Surrogate-model predictions

When Ti<sub>5</sub>Al<sub>2</sub>C<sub>3</sub> (0001)/LaRh<sub>2</sub> (110) is calculated with surrogate r2SCAN+rVV10, the ideal work of separation (W<sub>sep</sub>) is 4.13 J/m2.